Machine-learning estimates, not calculations

crystal, method, remark, interfacial work of separation [J m-2]
Cmcm HfGe2(001) on Fd-3m PrPt2(110), ML-r²SCAN+rVV10, -, 3
hexagonal TaS2(0001) on a TiO2(110) [P4_2/mnm] substrate, ML-r²SCAN+rVV10, this method failed a lab check: work of separation, 0.3
I4/mmm SrGa4(112) on Fm-3m LaTe(100), ML-r²SCAN+rVV10, -, 1.2
Im-3m Na(110) on Immm Sr2PdO3(001), ML-r²SCAN+rVV10, this method failed a lab check: work of separation, 0.6
cubic LiGa(111) on a hexagonal Ta2AlC(0001) substrate, ML-r²SCAN+rVV10, -, 2.7
hexagonal Mg(10-10) on a hexagonal V2GaC(0001) substrate, ML-r²SCAN+rVV10, -, 2.8
tetragonal CrO2(110) on a cubic Ti2C(100) substrate, ML-r²SCAN+rVV10, -, 6.5
rhombohedral SrSn2As2(0001) on a rhombohedral B13C2(0001) substrate, ML-r²SCAN+rVV10, -, 1.4
cubic ScB12(110) on a cubic LaRh2(110) substrate, ML-r²SCAN+rVV10, -, 4.2
orthorhombic Ca2Si(001) on a cubic LiBr(100) substrate, ML-r²SCAN+rVV10, -, 0.5
hexagonal MgB2(10-11) on a cubic CaF2(110) substrate, ML-r²SCAN+rVV10, this method failed a lab check: work of separation, 0.7
cubic ZrO2(111) on an orthorhombic LaAsTe(101) substrate, ML-r²SCAN+rVV10, -, 0.6
orthorhombic W2C(101) on an orthorhombic CaSO4(001) substrate, ML-r²SCAN+rVV10, this method failed a lab check: work of separation, 1
Fm-3m Pt(100) on I-4 ZnGa2S4(100), ML-r²SCAN+rVV10, this method failed a lab check: work of separation, 1.9
Fd-3m HfMo2(100) on R-3m Cs2O(0001), ML-r²SCAN+rVV10, this method failed a lab check: work of separation, 0.7
hexagonal Nb3Se4(11-20) on a cubic Co(100) substrate, ML-r²SCAN+rVV10, -, 1.8
cubic NdTe(100) on a tetragonal TaTe4(110) substrate, ML-r²SCAN+rVV10, -, 0.8
tetragonal Zr5Te4(110) on a hexagonal Co(10-10) substrate, ML-r²SCAN+rVV10, -, 2
Fe(110)–WO3(−101) interface, ML-r²SCAN+rVV10, this method failed a lab check: a work of adhesion's change between two substrates, 1.3
Fm-3m Ac(111) on Pm-3m MgPd(111), ML-r²SCAN+rVV10, -, 2.7
orthorhombic YF3(010) on a tetragonal MnO2(110) substrate, ML-r²SCAN+rVV10, -, 0.7
hexagonal Pm(0001) on a cubic Si(100) substrate, ML-r²SCAN+rVV10, this method failed a lab check: work of separation, 2.8
Ru(0001)–NiSi(011) interface, ML-r²SCAN+rVV10, "this method has passed no lab check, and failed one on pairs that react", 4.4
monoclinic Al2O3(100) on a cubic AgI(100) substrate, ML-r²SCAN+rVV10, -, 0.2